Estimates, from a fitted model

Columns: ML-estimated atomic volume Ω [Å^3]; ML-estimated formation enthalpy [eV per atom]; ML-estimated thermal conductivity [W/(m K)]; ML-estimated highest optical mode frequency [THz]
Y₃Ga₄Te₂ (C2/m, #12) | 24, -0.98, 12.5, 7.23
ErCuO4 | 11.7, -1.86, 4.90, 23.5
Ba2Co2BrF7 | 16.4, -3.07, 1.35, 14.9
LiNi₂IO₂ | 15.7, -1.24, 4.13, 20.6
KLuMo₁.₉O₈Ti₀.₁ | 15.2, -2.52, 2.43, 28.7
Ba₃Se₉W₂ | 29, -1.17, 0.71, 9.09
CeAl₅Fe₂ | 16.1, -0.41, 4.77, 11.8
KMnV₃In₂O₁₂ | 14.4, -2.27, 2.66, 27.7
K₄LiClO₆ (Pbca, #61) | 16.1, -1.49, 0.99, 28.8
Cs₂La₂Co₂Se₅ | 30, -1.46, 0.64, 7.63
Mn₆SiO₈ | 11.6, -2.27, 2.96, 23.2
H₃Ge₃BrO₂ | 16.7, -0.73, 2.51, 66.0
Er2SnO5 | 13.7, -3.23, 3.79, 22.0
Rb₂CdPtBr₆ (I4/mmm, #139) | 32, -1.23, 0.51, 6.94
CaCl₂O₆ | 14.9, -0.84, 2.21, 31.8
RbAlGeSr4 | 41, -0.34, 0.500, 6.76
Co3Au | 12.7, 0.07, 56, 7.33
As3F22W3 | 15.6, -2.31, 1.20, 24.6
Ce₁₀Si₈Se₃ (P6/mmm, #191) | 25, -1.17, 2.07, 9.57
KHfF₅ | 14.5, -3.83, 1.90, 18.2
V₂CdClF₁₃ | 15.0, -2.38, 1.04, 25.9
AsSCl₂F₆ (C2/c, #15) | 18.5, -1.55, 0.92, 25.6
CsPO₃ | 18.8, -2.58, 1.53, 34.6
Co₃Ni₁₂Ge | 11.0, -0.11, 63, 8.58